Calculated results with some random noise added

A single Ti atom replacing Hf and the N_O substitutional defect on neighbouring sites in m-HfO2 was studied in approximate HSE06, where its transition level for +3/+2 relative to the VBM equals 1.98 eV.